# Machine-learning estimates for known or invented materials

Task: estimate the ML-HSE06 with spin–orbit coupling result for AlN/In0.125Al0.75Ga0.125N on GaN(0001).
Answer: predicted Eg(In0.125Al0.75Ga0.125N) 4.14 eV

Q: What does ML-HSE06 with spin–orbit coupling give for the GaSb0.5As0.5–Ga0.9375Al0.0625As heterointerface, strained to InP (001)?
A: The predicted Eg(Al0.0625Ga0.9375As) is 0.71 eV.

Q: What does ML-HSE06 with spin–orbit coupling give for the In0.3125Al0.125Ga0.5625P–gallium arsenide heterointerface, strained to GaAs0.8125Sb0.1875 (001)?
A: The predicted Eg(GaAs) is 1.09 eV.

Task: estimate the ML-HSE06 with spin–orbit coupling result for the Ge0.875Si0.125–Ge0.1875Si0.8125 heterointerface, strained to GaAs (001).
Answer: predicted Eg(Si0.8125Ge0.1875) 0.73 eV

Q: What does ML-HSE06 with spin–orbit coupling give for the gallium nitride–In0.0625Al0.3125Ga0.625N heterointerface, strained to Al0.9375Ga0.0625N (10−10)?
A: The predicted Eg(In0.0625Al0.3125Ga0.625N) is 3.56 eV.

Q: What does ML-HSE06 with spin–orbit coupling give for the In0.1875Ga0.8125As0.8125P0.1875–Ga0.6875Al0.3125Sb heterointerface, strained to InP (001)?
A: The predicted Eg(Al0.3125Ga0.6875Sb) is 0.86 eV.

Task: estimate the ML-HSE06 with spin–orbit coupling result for the In0.4375Al0.5625As0.8125P0.1875–In0.25Al0.75As0.25Sb0.75 heterointerface, strained to In0.875Al0.125As (001).
Answer: predicted Eg(In0.25Al0.75As0.25Sb0.75) 1.37 eV

Q: What does ML-HSE06 with spin–orbit coupling give for the In0.4375Ga0.5625As0.375Sb0.625–Hg0.125Zn0.1875Mg0.6875Se heterointerface, strained to InP (001)?
A: The predicted Eg(Hg0.125Zn0.1875Mg0.6875Se) is 2.49 eV.

Q: What does ML-HSE06 with spin–orbit coupling give for the GaP0.1875As0.8125–germanium heterointerface, strained to Si0.53125Ge0.46875 (001)?
A: The predicted Eg(Ge) is 0.67 eV.

Q: What does ML-HSE06 with spin–orbit coupling give for the Zn0.6875Mg0.3125O–Ga0.875In0.125N heterointerface, strained to GaN (10−10)?
A: The predicted Eg(In0.125Ga0.875N) is 2.61 eV.

Q: What does ML-HSE06 with spin–orbit coupling give for the GaP0.5As0.5–In0.125Al0.875As0.5Sb0.5 heterointerface, strained to GaAs0.6875Sb0.3125 (001)?
A: The predicted Eg(In0.125Al0.875As0.5Sb0.5) is 1.33 eV.

Q: What does ML-HSE06 with spin–orbit coupling give for the Al0.875In0.125N–Ga0.25Al0.75N heterointerface, strained to ZnO (0001)?
A: The predicted Eg(Al0.75Ga0.25N) is 4.09 eV.